Neural-network predictions for known or invented materials:

With ML-r²SCAN+rVV10, we obtain for K(110) bonded to NiGe(210) (MnP type) (remark: this method failed a lab check) a reversible work per unit area to separate the interface into two free surfaces of 1.2 J/m^2.
Calculations on Sb(0001) bonded to Na2O(111) (antifluorite type) with ML-r²SCAN+rVV10 (remark: this method failed a lab check) yield a reversible work per unit area to separate the interface into two free surfaces of 0.3 J/m^2.
Calculations on Ir(111) bonded to NbC(001) (rock salt type) with ML-r²SCAN+rVV10 (remark: this method failed a lab check) yield a reversible work per unit area to separate the interface into two free surfaces of 3.5 J/m^2.
Calculations on W(110) on PdCoO2(01−12) (delafossite structure) with ML-r²SCAN+rVV10 (remark: this method failed a lab check) yield a reversible work per unit area to separate the interface into two free surfaces of 3.5 J/m^2.
Calculations on Sb(0001) bonded to HfSiO4(100) (zircon type) with ML-r²SCAN+rVV10 (remark: this method failed a lab check) yield a reversible work per unit area to separate the interface into two free surfaces of 0.4 J/m^2.
Calculations on CuZn(110) bonded to LiF(110) (rock salt type) with ML-r²SCAN+rVV10 (remark: this method failed a lab check) yield a reversible work per unit area to separate the interface into two free surfaces of 0.5 J/m^2.
Calculations on Os(0001) bonded to LaPO4(001) (monazite type) with ML-r²SCAN+rVV10 (remark: this method failed a lab check) yield a reversible work per unit area to separate the interface into two free surfaces of 1.0 J/m^2.
Calculations on TiN(001) bonded to Sc-terminated ScB2(0001) (aluminium diboride type) with ML-r²SCAN+rVV10 (remark: this method failed a lab check) yield a reversible work per unit area to separate the interface into two free surfaces of 2.3 J/m^2.
Calculations on CuPd(110) on B-ended HfB2(0001) (aluminium diboride structure) with ML-r²SCAN+rVV10 (remark: this method failed a lab check) yield a reversible work per unit area to separate the interface into two free surfaces of 4.3 J/m^2.
Calculations on La(001) bonded to TiO2(110) (rutile structure) with ML-r²SCAN+rVV10 (remark: this method failed a lab check) yield a reversible work per unit area to separate the interface into two free surfaces of 3.1 J/m^2.
With ML-r²SCAN+rVV10, we obtain for AgMg(110) bonded to Li2SiO3(100) (lithium metasilicate type) (remark: this method failed a lab check) a reversible work per unit area to separate the interface into two free surfaces of 0.5 J/m^2.
With ML-r²SCAN+rVV10, we obtain for Au(111) bonded to Sc2O3(110) (bixbyite type) (remark: this method failed a lab check) a reversible work per unit area to separate the interface into two free surfaces of 0.9 J/m^2.
Calculations on CoAl(110) bonded to MgO(001) (rock salt type) with ML-r²SCAN+rVV10 (remark: this method failed a lab check) yield a reversible work per unit area to separate the interface into two free surfaces of 0.7 J/m^2.
With ML-r²SCAN+rVV10, we obtain for Pt(111) bonded to Al-terminated LiAlO2(101) (γ-LiAlO2 type) (remark: this method failed a lab check) a reversible work per unit area to separate the interface into two free surfaces of 1.5 J/m^2.
With ML-r²SCAN+rVV10, we obtain for Ga(010) bonded to Bi2O3(010) (bismite type) (remark: this method failed a lab check) a reversible work per unit area to separate the interface into two free surfaces of 0.7 J/m^2.
Calculations on Mo(110) bonded to BeAl2O4(101) (olivine type) with ML-r²SCAN+rVV10 (remark: this method failed a lab check) yield a reversible work per unit area to separate the interface into two free surfaces of 1.8 J/m^2.